All values below are estimates from a machine-learned model of what the named method would give, not calculations or measurements. Some random noise has been added.

What does ML-HSE06 give for the pair stabilization energy (energy saved by combining two neutral defects into a neutral complex) of SiGe, ordered as zinc blende (the real alloy is random) with Au on the Si sublattice sitting right next to La at a site normally held by Si? about 0.9 eV.
Applied to the Au interstitial as a nearest neighbour of a substitutional Si atom in germanium, ML-HSE06 gives the pair binding energy (neutral charge states, negative if unbound) as 0.04 eV.
Modelling Au occupying one Si site and the Hf-on-Si substitution side by side in Si (Fd-3m) with ML-HSE06, one finds that the defect-pair binding energy (all species neutral, positive for attraction) is about 1.1 eV.
ML-HSE06 | a vacancy whose nearest neighbours include one Be in silicon with a single Sc interstitial attached | neutral-interstitial binding energy | about 4.0 eV
Within the ML-HSE06 approximation, the defect binding energy (pair and separate parts all uncharged, positive means bound) for silicon with substitutional La sitting right next to a single Pd interstitial takes the value 2.49 eV.
